Machine-learning estimates, not calculations

NdHg(100) grown on Co2MnSi(211) was studied in ML-estimated r2SCAN+rVV10, where its work of separation per unit area equals 3.16 J m⁻². Within ML-estimated r2SCAN+rVV10, BaCu2S2(001) grown on Li2Te(111) is found to have a work of separation per unit area of 0.65 J m⁻². I41md TaAs(101) on P63/mmc Ti2GaC(10-10) was studied in ML-estimated r2SCAN+rVV10, where its work of separation per unit area equals 1.88 J m⁻². Rh(001) bonded to Zr-terminated Zr2SnC(0001) (211 MAX structure) was studied in ML-estimated r2SCAN+rVV10 (remark: this method has passed no lab check, and failed one on pairs that react), where its interface separation energy equals 5.55 J m⁻². Within ML-estimated r2SCAN+rVV10, Co2AlSi2(0001) grown on MnGa(001) is found to have a work of separation per unit area of 3.54 J m⁻². Within ML-estimated r2SCAN+rVV10, LuRh2(100) grown on SrSn2As2(0001) is found to have a work of separation per unit area of 2.32 J m⁻². Within ML-estimated r2SCAN+rVV10, As2Se3(010) grown on CsGeI3(11-20) is found to have a work of separation per unit area of 0.21 J m⁻². P-3m1 Ti2O(0001) on Pca21 HfO2(100) was studied in ML-estimated r2SCAN+rVV10 (remark: this method failed a lab check: work of separation), where its work of separation per unit area equals 3.18 J m⁻².